Machine-learning estimates, not calculations

{"compound": "Ta", "space_group": "Im-3m", "system": "vacancy-mediated oxygen diffusion, bcc, on Ta's site, paired with a vacancy of Ta", "method": "ML-predicted r2SCAN", "migration barrier [eV]": 1.04}
{"compound": "rhombohedral LaAlO3", "system": "C_Al substitution paired with Li at an Al site", "method": "ML-estimated HSE06", "remark": "shallow levels aren't counted", "energy of the +1/0 transition above the valence band top [eV]": 0.92}
{"compound": "hafnon, HfSiO4", "system": "Mg_Si-Co_i complex", "method": "ML-estimated HSE06", "remark": "shallow levels aren't counted", "ε(+2/+1) referenced to the valence band edge [eV]": 0.63}
{"compound": "α-quartz GeO2", "space_group": "P3121", "system": "B_Ge-K_Ge complex", "method": "surrogate HSE06", "binding energy associated with B_Ge(0) + K_Ge(+1) → B_Ge–K_Ge(+1) [eV]": 2.35}
{"compound": "beta-Ga2O3", "space_group": "C2/m", "system": "As_O-Cl_O complex", "method": "ML-estimated HSE06", "binding energy for As_O(+3) + Cl_O(+1) → As_O–Cl_O(+4) [eV]": -0.62}
{"compound": "wurtzite AlN", "space_group": "P63mc", "system": "Mn_Al-C_i pair", "method": "surrogate HSE06", "remark": "shallow levels aren't counted", "energy of the +1/0 transition above the valence band top [eV]": 2.11}
{"compound": "β-Si3N4", "system": "interstitial Na immediately neighbouring substitutional C on the N site", "method": "surrogate HSE06", "binding energy with the Fermi level at the valence band's top [eV]": -0.63}
{"compound": "monoclinic HfO2", "system": "Nb at a site normally held by Hf adjacent to one Na atom in an interstitial position", "method": "surrogate HSE06", "binding energy (positive if they attract) (Nb_Hf(-1) + Na_i(+1) → Nb_Hf–Na_i(0)) [eV]": 0.53}
{"compound": "sapphire (Al2O3)", "system": "Be in place of one Al atom paired with a N atom occupying an O site", "method": "ML-estimated HSE06", "remark": "shallow levels aren't counted", "E(+1/0) − E_VBM [eV]": 2.02}
{"compound": "rock-salt MgO", "system": "Be atom occupying a Mg site paired with Se replacing an O atom", "method": "ML-HSE06", "remark": "shallow levels aren't counted", "ε(+1/0) above the valence band maximum [eV]": 1.24}
{"compound": "diamond-cubic Ge", "space_group": "Fd-3m", "system": "interstitial O atom adjacent to a single S atom replacing Ge", "method": "surrogate HSE06", "binding energy with pair and constituents neutral [eV]": 0.62}
{"compound": "WSe2", "space_group": "P63/mmc", "system": "Pt on interstitial sites in charge state 0, bulk 2H", "method": "ML-HSE06", "migration enthalpy [eV]": 1.2}
{"compound": "2H-MoS2", "space_group": "P63/mmc", "system": "nearest-neighbour pair of a single Hf atom replacing Mo and an extra F atom between lattice sites", "method": "ML-HSE06", "remark": "shallow levels aren't counted", "transition level above valence band (-1/-2) [eV]": 0.67}
{"compound": "ZnTe", "space_group": "F-43m", "system": "tantalum migration by the interstitial mechanism, zinc-blende, charge +1", "method": "ML-estimated r2SCAN", "hopping barrier for long-range diffusion [eV]": 0.95}
{"compound": "bixbyite Y2O3", "system": "complex of a V_O vacancy and a Na atom at an interstitial site", "method": "surrogate HSE06", "remark": "shallow levels aren't counted", "+1/0 thermodynamic level (from VBM) [eV]": 4.87}
{"compound": "tetragonal SrTiO3", "system": "P on the Sr site next to an O interstitial", "method": "ML-HSE06", "binding energy at E_F = the host's own trapped hole's level [eV]": -0.29}
{"compound": "cuprite Cu2O", "system": "Ga_int with charge +3", "method": "ML-predicted HSE06", "kinetic barrier to long-range diffusion [eV]": 0.63}
{"compound": "zinc-blende InP", "system": "Al on In's site next to interstitial F", "method": "ML-HSE06", "remark": "shallow levels aren't counted", "energy of the +1/-1 transition above the valence band top [eV]": 0.41}
{"compound": "wurtzite GaN", "space_group": "P63mc", "system": "Cr at an interstitial site and one O atom in place of a host N atom on neighbouring sites", "method": "surrogate HSE06", "remark": "shallow levels aren't counted", "+3/+2 ionization level above the VBM [eV]": 0.99}
{"compound": "zinc-blende GaAs", "space_group": "F-43m", "system": "Sc at a site normally held by Ga as a nearest neighbour of one H atom in an interstitial position", "method": "ML-HSE06", "pair binding energy at total charge -1 [eV]": 0.33}
{"compound": "diamond (C)", "system": "N_C-Se_C complex", "method": "estimated HSE06", "binding energy (attraction positive) for N_C(0) + Se_C(0) → N_C–Se_C(0) [eV]": 2.29}
{"compound": "diamond cubic Si", "space_group": "Fd-3m", "system": "Te-on-Si substitution paired with one Co atom in an interstitial position at nearest-neighbour distance", "method": "surrogate HSE06", "remark": "shallow levels aren't counted", "transition level for +1/0 relative to the VBM [eV]": 1.1}
{"compound": "InGaZnO4", "space_group": "P2/m", "system": "nearest-neighbour configuration of the Na_Ga substitutional defect and a single Mn atom replacing Zn, an ordered alloy", "method": "surrogate HSE06", "remark": "shallow levels aren't counted", "ε(0/-1) − E_V [eV]": 1.16}
{"compound": "fluorite CaF2", "system": "Sc on Ca's site next to Sc on Ca's site", "method": "ML-predicted HSE06", "complex binding energy with E_F at the conduction band's bottom [eV]": -0.12}
{"compound": "La2O3", "space_group": "P-3m1", "system": "Cl_i with charge +1, hexagonal", "method": "ML-predicted HSE06", "energy barrier for diffusion (excluding formation) [eV]": 1.3}
{"compound": "CuAu-type InGaAs2", "system": "nearest-neighbor pair of Si replacing a Ga atom and an O atom occupying an As site, an ordered alloy", "method": "estimated HSE06", "remark": "shallow levels aren't counted", "transition level above valence band (+2/0) [eV]": 0.39}
{"compound": "4H-SiC", "system": "pair made of a bismuth-for-carbon substitution and a vanadium-for-silicon substitution", "method": "surrogate HSE06 hybrid DFT", "remark": "shallow levels aren't counted", "charge-state transition level (0/−) referenced to the VBM [eV]": 2.9}
{"compound": "α-quartz SiO2", "system": "substitutional boron on the silicon sublattice paired with an iron atom at an interstitial site", "method": "ML-predicted HSE06", "association energy for B_Si(0) + Fe_i(+1) → B_Si–Fe_i(+1) [eV]": 3.04}
{"compound": "monoclinic ZrO2", "system": "Y on the Zr sublattice adjacent to substitutional Be on the Zr site", "method": "estimated HSE06", "charge-conserving binding energy for Be_Zr(-2) + Y_Zr(-1) → Be_Zr–Y_Zr(-3) [eV]": -0.05}
{"compound": "bixbyite In2O3", "system": "C_O-Cl_i pair", "method": "ML-predicted HSE06", "remark": "shallow levels aren't counted", "location of ε(+3/+1) above the valence band edge [eV]": 2.27}
{"compound": "cubic ZnS", "system": "complex of fluorine substituting for sulfur and a missing zinc atom", "method": "ML-predicted HSE06", "remark": "shallow levels aren't counted", "distance of the +1/-1 level below the conduction band [eV]": 2.79}
{"compound": "C-type Sc2O3", "system": "1NN complex of one Sn atom in place of a host Sc atom with a single F interstitial", "method": "ML-predicted HSE06", "binding energy (positive if they attract) (Sn_Sc(+1) + F_i(0) → Sn_Sc–F_i(+1)) [eV]": -0.09}